Estimated by a model fitted to DFT

compound, functional, remark, result
A15 W(100) deposited on orthorhombic perovskite SrNbO3(101), ML-estimated r²SCAN+rVV10, -, work per unit area to separate the interface into two free surfaces 3.21 J/m²
orthorhombic Sr2Si(100) deposited on orthorhombic Mg2SiO4(010), ML-estimated r²SCAN+rVV10, -, work per unit area to separate the interface into two free surfaces 1.81 J/m²
B2 SmRh(110) deposited on hexagonal NdGa2(0001), ML-estimated r²SCAN+rVV10, -, work per unit area to separate the interface into two free surfaces 2.61 J/m²
tetragonal TaTe4(100) deposited on cubic ScPt3(110), ML-estimated r²SCAN+rVV10, -, work per unit area to separate the interface into two free surfaces 1.92 J/m²
Fm-3m ScAs(100) on Pnnm CaCl2(110), ML-estimated r²SCAN+rVV10, this method failed a lab check: work of separation, work per unit area to separate the interface into two free surfaces 0.47 J/m²
Pm-3m ScPt(110) on Pbcn Mo2C(010), ML-estimated r²SCAN+rVV10, -, work per unit area to separate the interface into two free surfaces 3.4 J/m²
monoclinic SrSiO3(11-1) deposited on tetragonal K2PtCl4(201), ML-estimated r²SCAN+rVV10, -, work per unit area to separate the interface into two free surfaces 0.62 J/m²
C49 ZrSi2(021) deposited on hexagonal SrIn2P2(10-10), ML-estimated r²SCAN+rVV10, this method failed a lab check: work of separation, work per unit area to separate the interface into two free surfaces 0.78 J/m²
hexagonal Ti(0001) deposited on tetragonal Sm2O2Te(103), ML-estimated r²SCAN+rVV10, this method failed a lab check: work of separation, work per unit area to separate the interface into two free surfaces 2.31 J/m²
rhombohedral CrBr3(0001) deposited on cubic Xe(111), ML-estimated r²SCAN+rVV10, -, work per unit area to separate the interface into two free surfaces 0.15 J/m²
trigonal TiSe2(0001) deposited on rhombohedral Ba2NF(0001), ML-estimated r²SCAN+rVV10, this method failed a lab check: work of separation, work per unit area to separate the interface into two free surfaces 0.55 J/m²
Fm-3m LaSe(100) on Im-3m Ta(100), ML-estimated r²SCAN+rVV10, -, work per unit area to separate the interface into two free surfaces 1.83 J/m²
D019 Ti3Al(10-10) deposited on orthorhombic PdGe(011), ML-estimated r²SCAN+rVV10, -, work per unit area to separate the interface into two free surfaces 3.01 J/m²
P41212 Ti5Si4(001) on I41/amd WB(001), ML-estimated r²SCAN+rVV10, -, work per unit area to separate the interface into two free surfaces 3.99 J/m²
Mg(0001) on a C49-structured HfSi2(111) substrate, ML-estimated r²SCAN+rVV10, "this method has passed no lab check, and failed one on pairs that react", reversible work per unit area to separate the interface into two free surfaces 1.82 J/m²
NaCl-type TbN(100) deposited on tetragonal Sr4P2O(001), ML-estimated r²SCAN+rVV10, -, work per unit area to separate the interface into two free surfaces 0.78 J/m²
orthorhombic SrSn(010) deposited on orthorhombic YSi(001), ML-estimated r²SCAN+rVV10, -, work per unit area to separate the interface into two free surfaces 1.21 J/m²
Cd(0001) on a CuAl2-structured Mo2B(101) substrate, ML-estimated r²SCAN+rVV10, "this method has passed no lab check, and failed one on pairs that react", reversible work per unit area to separate the interface into two free surfaces 2.4 J/m²
C2/c Bi2Ti4O11(201) on P-3m1 La2O3(0001), ML-estimated r²SCAN+rVV10, -, work per unit area to separate the interface into two free surfaces 1.3 J/m²
hexagonal Co(0001) deposited on cubic TiW(111) [bcc (111)], ML-estimated r²SCAN+rVV10, -, work per unit area to separate the interface into two free surfaces 4.09 J/m²
rhombohedral Sr3P2O8(0001) deposited on cubic BaO(100), ML-estimated r²SCAN+rVV10, -, work per unit area to separate the interface into two free surfaces 0.59 J/m²
orthorhombic CdP2(110) deposited on antifluorite Na2Te(110), ML-estimated r²SCAN+rVV10, -, work per unit area to separate the interface into two free surfaces 0.66 J/m²
Pb(111) on a HfO2(−111) (baddeleyite type) substrate, ML-estimated r²SCAN+rVV10, this method failed a lab check: a work of adhesion's change between two substrates, reversible work per unit area to separate the interface into two free surfaces 0.51 J/m²
K(110) on a molybdenum disilicide-structured MoSi2(001) substrate, ML-estimated r²SCAN+rVV10, "this method has passed no lab check, and failed one on pairs that react", reversible work per unit area to separate the interface into two free surfaces 1.05 J/m²